orthorhombic ZrGeS3Se [Cmc2_1] | ML-r2SCAN+rVV10 (remark: without LO-TO splitting) | highest optical phonon frequency at Γ: 424 cm⁻¹
hexagonal Sr3Fe2TeO9 [P6_3mc] | ML-r2SCAN+U (remark: without LO-TO splitting) | highest optical phonon frequency at Γ: 794 cm⁻¹
MnSn4Po3Te2 [P1] | ML-r2SCAN+rVV10 (remark: without LO-TO splitting) | highest optical phonon frequency at Γ: 159 cm⁻¹
Er2CuAu4O10 [P21/c] | ML-r²SCAN (remark: without LO-TO splitting) | highest optical phonon frequency at Γ: 689 cm⁻¹
Nd2NiSnO6 [P21/c] | ML-r2SCAN+U (remark: without LO-TO splitting) | highest optical phonon frequency at Γ: 648 cm⁻¹
Ca2TiO4 [I4/mmm] | ML-r²SCAN (remark: without LO-TO splitting) | highest optical phonon frequency at Γ: 666 cm⁻¹
C7H7BO3 [Cc] | ML-r2SCAN+rVV10 (remark: without LO-TO splitting) | highest optical phonon frequency at Γ: 3364 cm⁻¹
orthorhombic KBaLaSiO5 [Ima2] | ML-r²SCAN (remark: without LO-TO splitting) | highest optical phonon frequency at Γ: 915 cm⁻¹
cubic Y3Ga5B2PbO16 [Ia-3d] | ML-r2SCANh (remark: without LO-TO splitting) | highest optical phonon frequency at Γ: 1077 cm⁻¹
tetragonal Rb2ZnSiTe4 [I-42m] | ML-r2SCAN+rVV10 (remark: without LO-TO splitting) | highest optical phonon frequency at Γ: 343 cm⁻¹
monoclinic AcGdB4S3O6 [C2/c] | ML-r²SCAN (remark: without LO-TO splitting) | highest optical phonon frequency at Γ: 1552 cm⁻¹
cubic CrGa3O6 [I-43d] | ML-r2SCAN+U (remark: without LO-TO splitting) | highest optical phonon frequency at Γ: 779 cm⁻¹
orthorhombic CrSnO(ScO3) [Pnma] | ML-r2SCAN+U (remark: without LO-TO splitting) | highest optical phonon frequency at Γ: 724 cm⁻¹
monoclinic Ca5MgTe6 [C2/m] | ML-r2SCAN+rVV10 (remark: without LO-TO splitting) | highest optical phonon frequency at Γ: 226 cm⁻¹
tetragonal Ni4(PO4)3 [I-42d] | ML-r2SCAN+U (remark: without LO-TO splitting) | highest optical phonon frequency at Γ: 1080 cm⁻¹
hexagonal HfAgIn [P6_322] | ML-r²SCAN (remark: without LO-TO splitting) | highest optical phonon frequency at Γ: 187 cm⁻¹